OSi2 (space group #15) | ML-r²SCAN | bulk modulus B0: 86 GPa
amorphous Sn–As–Se (15 at.% Sn, 57 at.% As and 28 at.% Se) | ML-r2SCAN with HSE06's shift (remark: a learned potential made the glass; this method failed a lab check) | predicted Tauc-plot optical bandgap: 0.62 eV